Estimates, from a fitted model

ML-estimated band gap [electron volts]:
K2BaAs2S6 | 2.59
SnClI | 3.06
neodymium gallium phosphide NdGaP2 | 1.11
Ba3CuP3C10 | 2.20
Tm1.82Ho0.18S3 | 2.54
tin potassium aluminum oxide Sn0.1K0.9AlO2 | 5.21
tantalum zinc oxide Ta2Zn4O9 | 4.26
SrZnSnS4 | 2.86
AlCdIn5As4Se4 | 1.23
LiGa(SiTe3)2 | 1.16
magnesium gallium telluride MgGa2Te4 | 1.80
LiGa0.56In0.44Te2 | 1.83
As0.1P0.9 | 0.39
Bi0.94Au0.06TeF | 0.74
Li0.8TiTl0.2Cu3Te4 | 1.22
Al2GeTe3 | 1.34